ML estimates for known or invented materials

triclinic Zn₁₂Tc₅O₂₁(SO₃) [P1], (1 1̄ 0) face by ML-DFT-r2SCAN -> γ_surf 0.76 J/m²
(1 0 3) tetragonal CaCu₂O₂ surface [I4₁/amd] by ML-r2SCAN+U -> γ_surf 0.95 J/m²
(2 0 1̄) monoclinic Ba₂V₄Te₃O₁₈ surface [C2/c] by ML-DFT-r2SCAN -> γ_surf 0.38 J/m²
(112̄0) rhombohedral Th₂CSe surface [R3̄m] by ML-DFT-r2SCAN -> γ_surf 1.20 J/m²
LaAu4Ge [Cmcm], (010) surface by ML-DFT-r2SCAN -> γ_surf 0.76 J/m²
(101̄4) rhombohedral Be₃NiO₄ surface [R3̄c] by ML-DFT-r2SCAN -> γ_surf 1.37 J/m²
(0 0 1) triclinic LiMgZnBeScSe₅ surface [P1] by ML-DFT-r2SCAN -> γ_surf 0.48 J/m²
Hf3Sc2ZnBiS5 [P-6m2], (20-21) surface by ML-r2SCAN+rVV10 -> γ_surf 1.08 J/m²
Na2CdZnBr4 [I-42m], (110) surface by ML-DFT-r2SCAN -> γ_surf 0.09 J/m²
(1 1 0) cubic Cu₂Ge surface [Fd3̄m] by ML-DFT-r2SCAN -> γ_surf 0.92 J/m²
(1 0 5) tetragonal Re₄Hf₃ surface [I4/mmm] by ML-DFT-r2SCAN -> γ_surf 2.81 J/m²
(1 2 1) tetragonal BeCrO₄ surface [I4̄] by ML-r2SCAN+rVV10 -> γ_surf 0.48 J/m²
(1 0 0) orthorhombic NiAl₂O₄ surface [Pnma] by ML-DFT-r2SCAN -> γ_surf 1.67 J/m²
(1 1 0) tetragonal BaMg₉In₂ surface [I4₁/amd] by ML-DFT-r2SCAN -> γ_surf 0.72 J/m²
(112̄3) rhombohedral Mg₂CaB₆O₁₂ surface [R3̄] by ML-DFT-r2SCAN -> γ_surf 0.76 J/m²
(1 3 2) orthorhombic Ta₂Si₃As surface [Cmcm] by ML-DFT-r2SCAN -> γ_surf 1.74 J/m²
(011̄1) trigonal LiYRb₂P₂ surface [P3̄m1] by ML-DFT-r2SCAN -> γ_surf 0.38 J/m²
Ra2IrTaO6 [Fm-3m], (110) surface by ML-DFT-r2SCAN -> γ_surf 1.55 J/m²
(101̄3) trigonal KYHf₂Cu₄S₈ surface [P3̄m1] by ML-DFT-r2SCAN -> γ_surf 0.48 J/m²
TaNb2O7F [Pmmn], (100) surface by ML-DFT-r2SCAN -> γ_surf 0.66 J/m²
ThHfZr4Si2O16 [P2], (111) surface by ML-DFT-r2SCAN -> γ_surf 1.32 J/m²
(0 1 0) monoclinic LaGaSe₂ surface [Pm] by ML-r2SCAN+rVV10 -> γ_surf 0.82 J/m²
HfCrSi2 [R32], (01-12) surface by ML-DFT-r2SCAN -> γ_surf 1.90 J/m²
(1 1 1) orthorhombic Sr₃PdAu₃ surface [Fmm2] by ML-DFT-r2SCAN -> γ_surf 0.61 J/m²
(1 3 0) orthorhombic HfNiGa₂ surface [Cmcm] by ML-DFT-r2SCAN -> γ_surf 1.64 J/m²
BaSrIn2Se5 [Pna21], (100) surface by ML-DFT-r2SCAN -> γ_surf 0.46 J/m²
(0001) hexagonal Hf₂PdGeBi surface [P6₃/mmc] by ML-DFT-r2SCAN -> γ_surf 0.83 J/m²
(0001) hexagonal La₁₀Ti₃Te₃ surface [P6̄2m] by ML-r2SCAN+rVV10 -> γ_surf 0.90 J/m²
(2 1 1) tetragonal MgSb₂Al₂ surface [P4/mbm] by ML-DFT-r2SCAN -> γ_surf 0.41 J/m²
Na8HgTe4 [P4/mmm], (201) surface by ML-r2SCAN+rVV10 -> γ_surf 0.32 J/m²
(011̄8) rhombohedral Mg₂TaN₂ surface [R3̄m] by ML-r2SCAN+rVV10 -> γ_surf 1.25 J/m²
Mg4Be6Sn2Ge3C10 [P-4m2], (100) surface by ML-DFT-r2SCAN -> γ_surf 1.67 J/m²